Approximate values from a learned model for possibly hypothetical materials

- hexagonal Bi1 Ni1 in P6<sub>3</sub>/mmc, hexagonal, (11-22)-oriented surface: ML-RPBE ΔE_C (RPBE) 3.21 eV
- Mo2C in Pbcn, (111) surface: ML-RPBE ΔE_H (RPBE) -0.82 eV